Approximate values: calculated results with some random noise added.

In this work, the conduction-band offset (In0.5Ga0.5As minus InP) for the interface of In0.5Ga0.5As on InP(001) at the approximate HSE06 hybrid DFT level is -0.29 eV.
Evaluating the conduction-band offset (Al0.25Ga0.75N minus GaN) for the Al0.25Ga0.75N-on-GaN(0001) heterointerface with approximate HSE06 hybrid DFT gives 0.21 eV.
The approximate r2SCAN meta-GGA value of the conduction-band offset (Si0.75Ge0.25 minus Si) for the interface of Si0.75Ge0.25 grown on (110) silicon (remark: the alloy is an ordered stand-in) is -0.12 eV.
If you need the conduction-band offset (Al0.5Ga0.5As minus GaAs) for the Al0.5Ga0.5As-on-GaAs(001) heterointerface, approximate r2SCAN meta-GGA gives about 0.2 eV.
The approximate r2SCAN meta-GGA value of the conduction-band offset (Ge minus Si0.25Ge0.75) for the interface of Ge on Si0.25Ge0.75(001) (remark: the alloy is an ordered stand-in) is about 0.1 eV.
In this work, the conduction-band offset (Al0.5Ga0.5As minus GaAs) for the Al0.5Ga0.5As-on-GaAs(001) heterointerface at the approximate r2SCAN meta-GGA level is 0.37 eV.
Evaluating the conduction-band offset (Al0.5Ga0.5As minus GaAs) for the Al0.5Ga0.5As-on-GaAs(001) heterointerface with approximate r2SCAN meta-GGA gives about 0.3 eV.
Next is the Al0.5Ga0.5As-on-GaAs(001) heterointerface, where approximate r2SCAN meta-GGA puts the conduction-band offset (Al0.5Ga0.5As minus GaAs) at about 0.49 eV.
The value we adopt for the approximate r2SCAN meta-GGA conduction-band offset (Ge minus Si0.25Ge0.75) of the interface of Ge on Si0.25Ge0.75(001) (remark: the alloy is an ordered stand-in) is 0.03 eV.
The approximate r2SCAN meta-GGA data give the conduction-band offset (GaP minus Si) for the interface of GaP grown on (001) silicon as about 0.37 eV.
For the conduction-band offset (InAs minus GaSb) of the InAs-on-GaSb(001) heterointerface, approximate r2SCAN meta-GGA yields about -0.9 eV.
